Task: estimate the ML-r2SCAN+rVV10 with HSE06 band edges result for cubic PtIn₂ (111) deposited on tetragonal ZnF₂ (110), coincidence cell 3 (remark: this method failed a lab check).
Answer: electron barrier 0.94 eV

Q: What does ML-r2SCAN+rVV10 with HSE06 band edges give for cubic Al (100) deposited on orthorhombic BiTaO₄ (010) (remark: this method failed a lab check)?
A: The electron barrier is 1.76 eV.

Task: estimate the ML-r2SCAN+rVV10 with HSE06 band edges result for monoclinic HfTe₃ (101̄) deposited on cubic Li₂Se (111), coincidence cell 2 (remark: this method failed a lab check).
Answer: electron barrier 3.13 eV

Task: estimate the ML-r2SCAN+rVV10 with HSE06 band edges result for hexagonal Ti₂AlN (0001) deposited on cubic LiBr (100) (remark: this method failed a lab check).
Answer: electron barrier 1.48 eV

Q: What does ML-r2SCAN+rVV10 with HSE06 band edges give for hexagonal Nb₂GaC (0001) deposited on TiO₂ (110) [P4₂/mnm] (remark: this method failed a lab check)?
A: The electron barrier is 0.34 eV.

Q: What does ML-r2SCAN+rVV10 with HSE06 band edges give for Pm-3m VRh3(100) on I41/a SrWO4(001) (remark: this method failed a lab check)?
A: The electron barrier is 1.40 eV.

Q: What does ML-r2SCAN+rVV10 with HSE06 band edges give for cubic ZrN (100) deposited on tetragonal SrO₂ (001) (remark: this method failed a lab check)?
A: The electron barrier is 2.70 eV.

Task: estimate the ML-r2SCAN+rVV10 with HSE06 band edges result for I-42m V3S(110) on Ia-3 Gd2O3(110) (remark: this method failed a lab check; 4f levels left out).
Answer: electron barrier 1.24 eV

Task: estimate the ML-r2SCAN+rVV10 with HSE06 band edges result for cubic Mo (110) deposited on orthorhombic BeAl₂O₄ (100) (remark: this method failed a lab check).
Answer: electron barrier 4.51 eV

Task: estimate the ML-r2SCAN+rVV10 with HSE06 band edges result for rhombohedral Bi (011̄2) deposited on hexagonal GaN (112̄0) (remark: this method failed a lab check).
Answer: electron barrier 1.22 eV

Task: estimate the ML-r2SCAN+rVV10 with HSE06 band edges result for Fm-3m NdTe(100) on P-3m1 MgBr2(0001) (remark: this method failed a lab check; 4f levels left out).
Answer: electron barrier 0.36 eV

Task: estimate the ML-r2SCAN+rVV10 with HSE06 band edges result for P6/mmm YCu5(0001) on Cmc21 Si2N2O(100) (remark: this method failed a lab check).
Answer: electron barrier 3.72 eV

Task: estimate the ML-r2SCAN+rVV10 with HSE06 band edges result for cubic Pt (100) deposited on orthorhombic AlInN₂ (100) [wurtzite (11-20)] (remark: this method failed a lab check).
Answer: electron barrier 0.99 eV

Q: What does ML-r2SCAN+rVV10 with HSE06 band edges give for Fm-3m Ni(111) on Pnna SnWO4(010) (remark: this method failed a lab check)?
A: The electron barrier is 0.30 eV.

Q: What does ML-r2SCAN+rVV10 with HSE06 band edges give for Fm-3m YB12(100) on F-43m ZnTe(110) (remark: this method failed a lab check)?
A: The electron barrier is 1.15 eV.

Task: estimate the ML-r2SCAN+rVV10 with HSE06 band edges result for orthorhombic NiB (110) deposited on tetragonal BaSrTi₂O₆ (100) [perovskite (110)] (remark: this method failed a lab check).
Answer: electron barrier 0.20 eV

Q: What does ML-r2SCAN+rVV10 with HSE06 band edges give for tetragonal MnPt (110) deposited on cubic BAs (100), coincidence cell 4 (remark: this method failed a lab check)?
A: The electron barrier is 1.50 eV.

Task: estimate the ML-r2SCAN+rVV10 with HSE06 band edges result for orthorhombic Cu₂SnTe₃ (010) deposited on cubic KMgF₃ (100) (remark: this method failed a lab check).
Answer: electron barrier 5.02 eV

Task: estimate the ML-r2SCAN+rVV10 with HSE06 band edges result for orthorhombic Y₃Ge₅ (011) deposited on rhombohedral NdAlO₃ (112̄0) (remark: this method failed a lab check; 4f levels left out).
Answer: electron barrier 1.59 eV

Task: estimate the ML-r2SCAN+rVV10 with HSE06 band edges result for cubic Al (100) deposited on tetragonal Bi₂OS₂ (001) (remark: this method failed a lab check).
Answer: electron barrier -0.43 eV

Task: estimate the ML-r2SCAN+rVV10 with HSE06 band edges result for I4/mmm TaNi2(110) on P-3m1 PtS2(0001) (remark: this method failed a lab check).
Answer: electron barrier 0.61 eV

Q: What does ML-r2SCAN+rVV10 with HSE06 band edges give for cubic Th (100) deposited on tetragonal CuPN₂ (101) (remark: this method failed a lab check)?
A: The electron barrier is 1.72 eV.

Task: estimate the ML-r2SCAN+rVV10 with HSE06 band edges result for cubic Pt (110) deposited on cubic BN (100), coincidence cell 2 (remark: this method failed a lab check).
Answer: electron barrier 3.89 eV

Task: estimate the ML-r2SCAN+rVV10 with HSE06 band edges result for tetragonal MnPt (110) deposited on tetragonal Ba₄Sb₂O (001) (remark: this method failed a lab check).
Answer: electron barrier 0.13 eV

Task: estimate the ML-r2SCAN+rVV10 with HSE06 band edges result for Pm-3m Sc3InN(111) on P41212 TeO2(101) (remark: this method failed a lab check).
Answer: electron barrier 1.29 eV

Q: What does ML-r2SCAN+rVV10 with HSE06 band edges give for hexagonal Ru (0001) deposited on SiO₂ (001) [I4̄2d] (remark: this method failed a lab check)?
A: The electron barrier is 3.58 eV.

Q: What does ML-r2SCAN+rVV10 with HSE06 band edges give for Im-3m W(110) on Cmc21 Ge2ON2(110) (remark: this method failed a lab check)?
A: The electron barrier is 1.23 eV.

Q: What does ML-r2SCAN+rVV10 with HSE06 band edges give for TaN (101̄0) [P6̄2m] deposited on orthorhombic Ba₅Sb₄ (100) (remark: this method failed a lab check)?
A: The electron barrier is 0.28 eV.

Task: estimate the ML-r2SCAN+rVV10 with HSE06 band edges result for hexagonal Mg (101̄0) deposited on cubic Gd₂O₃ (110) (remark: this method failed a lab check; 4f levels left out).
Answer: electron barrier 1.00 eV

Q: What does ML-r2SCAN+rVV10 with HSE06 band edges give for orthorhombic V₃B₄ (110) deposited on rhombohedral TeO₃ (0001) (remark: this method failed a lab check)?
A: The electron barrier is -0.27 eV.

Task: estimate the ML-r2SCAN+rVV10 with HSE06 band edges result for cubic FeCo (110) deposited on cubic RbCl (100) (remark: this method failed a lab check).
Answer: electron barrier 2.20 eV

Task: estimate the ML-r2SCAN+rVV10 with HSE06 band edges result for orthorhombic PtGe (101) deposited on hexagonal GaN (101̄0) (remark: this method failed a lab check).
Answer: electron barrier 1.37 eV